Zn3RuEr2 (#166) by ML-r²SCAN -> bulk elastic modulus 106 GPa
InCu2Ca (#225) by ML-r²SCAN -> bulk elastic modulus 66 GPa
cryolite-type MnNa3F6 by ML-r²SCAN -> bulk elastic modulus 49.4 GPa
SrS3O10 (#14) by ML-r²SCAN -> bulk elastic modulus 27.3 GPa
orthorhombic TiGd2O5 by ML-r2SCAN+U+rVV10 -> bulk elastic modulus 150 GPa
HfZrMn8AlPt6 (Pmmn) by ML-r²SCAN -> bulk elastic modulus 144 GPa
Ga7IrCa2 (#115) by ML-r²SCAN -> bulk elastic modulus 76 GPa
ZrMoO4 (I41/amd) by ML-r2SCAN+rVV10 -> bulk elastic modulus 279 GPa
Ir2BaSe (#166) by ML-r²SCAN -> bulk elastic modulus 95 GPa
B4Ti9O18 (#2) by ML-r²SCAN -> bulk elastic modulus 175 GPa
SnIr2B (#59) by ML-r²SCAN -> bulk elastic modulus 213 GPa
Ba3Al2O5S (P213) by ML-r²SCAN -> bulk elastic modulus 74 GPa
CuNi3Mn4 (#187) by ML-r²SCAN -> bulk elastic modulus 136 GPa
PdTlRbBr4 (#47) by ML-r2SCAN+rVV10 -> bulk elastic modulus 15.7 GPa
ZnP (#194) by ML-r²SCAN -> bulk elastic modulus 84 GPa
ThHgTe (#129) by ML-r2SCAN+rVV10 -> bulk elastic modulus 67 GPa
CoC4 (#164) by ML-r2SCAN+rVV10 -> bulk elastic modulus 204 GPa
Pd3NiZn3As4 (#6) by ML-r²SCAN -> bulk elastic modulus 113 GPa
Ni8Sc3Y (#156) by ML-r²SCAN -> bulk elastic modulus 146 GPa
Pb4TiO (#15) by ML-r2SCAN+rVV10 -> bulk elastic modulus 40.7 GPa
Al2NdBa3Ge2B2 (#194) by ML-r²SCAN -> bulk elastic modulus 48.8 GPa
Be2Ti4Ir3 (P63mc) by ML-r²SCAN -> bulk elastic modulus 200 GPa
Cd2RaRb2O4 (#62) by ML-r²SCAN -> bulk elastic modulus 47.9 GPa
Pt3Ga2Mg4Y2 (#65) by ML-r²SCAN -> bulk elastic modulus 85 GPa